Estimates for ideal, clean interfaces

* film of cubic SiGe(110) on orthorhombic antimony trisulfide (101): ML-estimated r2SCAN+rVV10 work of interfacial separation 0.95 J/m²
* P-6m2 NbN(10-11) on P-3m1 Sb2Te(0001): ML-estimated r2SCAN+rVV10 work of interfacial separation 1.78 J/m²
* film of loellingite iron diarsenide (010) on tetragonal RbAgO(110): ML-estimated r2SCAN+rVV10 work of interfacial separation 0.37 J/m²
* film of cubic LaRh$_2$(110) on Cu3Au-type NbIr$_3$(100): ML-estimated r2SCAN+rVV10 work of interfacial separation 4.38 J/m²
* film of tetragonal strontium disulfide (112) on cubic copper(I) iodide (110): ML-estimated r2SCAN+rVV10 work of interfacial separation 1.01 J/m²
* film of monoclinic Co$_2$Al$_9$(001) on cubic Laves phase NdMg$_2$(100): ML-estimated r2SCAN+rVV10 work of interfacial separation 2.68 J/m²
* film of hexagonal niobium nitride (10$\bar{1}$1) on NaCl-type thorium monoselenide (100): ML-estimated r2SCAN+rVV10 work of interfacial separation 2.04 J/m²
* film of antifluorite diiridium phosphide (100) on bct indium(001): ML-estimated r2SCAN+rVV10 work of interfacial separation 3.49 J/m²
* film of orthorhombic AuSn$_4$(010) on orthorhombic tungsten diphosphide (010): ML-estimated r2SCAN+rVV10 work of interfacial separation 0.9 J/m²
* film of iron(110) on hafnium oxide (001) (baddeleyite structure): ML-estimated r2SCAN+rVV10 (remark: this method failed a lab check: a work of adhesion's change between two substrates) work of separation (WoS) 1.84 J/m²
* film of NaCl-type holmium monosulfide (100) on orthorhombic Pd$_7$Se$_4$(010): ML-estimated r2SCAN+rVV10 work of interfacial separation 1.97 J/m²
* film of orthorhombic magnesium heptaboride (011) on orthorhombic ruthenium diantimonide (010): ML-estimated r2SCAN+rVV10 work of interfacial separation 1.95 J/m²
* film of hexagonal Pt$_2$B(0001) on β-Co(100): ML-estimated r2SCAN+rVV10 work of interfacial separation 4.13 J/m²
* film of hexagonal SrAg$_5$(0001) on rhombohedral magnesium titanate (0001): ML-estimated r2SCAN+rVV10 (remark: this method failed a lab check: work of separation) work of interfacial separation 1.2 J/m²
* film of hexagonal titanium monoselenide (10$\bar{1}$0) on monoclinic Pt$_3$Si(110): ML-estimated r2SCAN+rVV10 work of interfacial separation 2.11 J/m²
* film of B2 thorium monotelluride (100) on hexagonal LaGa$_2$(10$\bar{1}$2): ML-estimated r2SCAN+rVV10 work of interfacial separation 2.83 J/m²
* film of orthorhombic Nb$_2$B$_3$(010) on cubic magnesium germanide (111): ML-estimated r2SCAN+rVV10 (remark: this method failed a lab check: work of separation) work of interfacial separation 2.1 J/m²
* film of cubic potassium chloride (100) on ε-GaSe(0001): ML-estimated r2SCAN+rVV10 work of interfacial separation 0.2 J/m²
* film of C15 PrPt$_2$(110) on half-Heusler HoNiSb(110): ML-estimated r2SCAN+rVV10 (remark: this method failed a lab check: work of separation) work of interfacial separation 2.54 J/m²
* film of rhombohedral indium fluoride (01$\bar{1}$2) on palmierite-type barium orthovanadate (0001): ML-estimated r2SCAN+rVV10 work of interfacial separation 0.39 J/m²
* film of α-Co$_2$Si(001) on monoclinic magnesium tungstate (110): ML-estimated r2SCAN+rVV10 (remark: this method failed a lab check: work of separation) work of interfacial separation 1.27 J/m²
* film of cubic ZrRu(100) on orthorhombic GaO$_2$H(100): ML-estimated r2SCAN+rVV10 (remark: this method failed a lab check: work of separation) work of interfacial separation 2.68 J/m²
* film of rutile-type iridium oxide (110) on cubic ZrRh$_3$(100): ML-estimated r2SCAN+rVV10 work of interfacial separation 3.91 J/m²
* film of tetragonal NbRu(101) on trigonal magnesium bromide (0001): ML-estimated r2SCAN+rVV10 (remark: this method failed a lab check: work of separation) work of interfacial separation 0.34 J/m²